Estimated by a model fitted to DFT

At the surrogate HSE06 level, S in place of one C atom paired with a Cr_i interstitial in 4H-SiC shows a pair binding energy for a Fermi level at the valence band's top of -2.01 eV. At the estimated HSE06 level, the nearest-neighbour pair of a single Te atom replacing O and Zr substituting for Hf in monoclinic HfO2 (remark: shallow levels aren't counted) shows a transition level below conduction band (+2/0) of 3.68 eV.